Estimated by a model fitted to DFT

## monoclinic HfO2, Na at a site normally held by Hf directly beside the O vacancy
surrogate HSE06 results
complex binding energy, Na_Hf(-3) + v_O(0) → Na_Hf–v_O(-3): 0.26 eV

## wurtzite ZnO, Be atom at an interstitial site next to an extra, interstitial Mn atom
surrogate HSE06 results
remark: shallow levels aren't counted
ε(+4/+3) − E_V: 0.89 eV

## 4H-SiC, Ga_Si substitutional defect and the Cr_i defect side by side
estimated HSE06 results
remark: shallow levels aren't counted
transition level above valence band (0/-1): 3.05 eV

## Hf0.5Zr0.5O2 in hafnia's polar orthorhombic form, with Hf and Zr in alternate (001) planes, nearest-neighbor pair of titanium in place of one hafnium atom and an indium atom occupying a hafnium site
ML-predicted HSE06 results
fixed-charge binding energy (q = -1): 0.13 eV

## C (space group Fd-3m), nearest-neighbor pair of substitutional Sb on the C sublattice and Mg replacing a C atom
ML-HSE06 results
remark: shallow levels aren't counted
ε(+1/0) referenced to the valence band edge: 3.18 eV

## zinc-blende AlAs, -3 state of Al-site La with an adjacent Al vacancy
ML-estimated r2SCAN results
rate-limiting migration barrier: 2.44 eV

## wurtzite GaN, Sn in place of one Ga atom beside Hf in place of one Ga atom
surrogate HSE06 results
association energy for Hf_Ga(+1) + Sn_Ga(+1) + 2 e⁻ → Hf_Ga–Sn_Ga(0): -0.31 eV

## monoclinic ZrO2 (space group P21/c), Hf on Zr's site next to interstitial Li
ML-predicted HSE06 results
reaction energy gain for Hf_Zr(0) + Li_i(-1) → Hf_Zr–Li_i(-1): 0.07 eV